# Properties predicted by machine learning for materials that may not exist (not calculations)

Within ML-r2SCAN meta-GGA, SrIn₂F₈ (space group No. 12) is found to have a total integrated IR intensity of 2652 km/mol.
Cu₃NbTe₃Se (space group No. 160) was studied in ML-r²SCAN+rVV10 and r²SCAN, where its total integrated IR intensity equals 167 km/mol.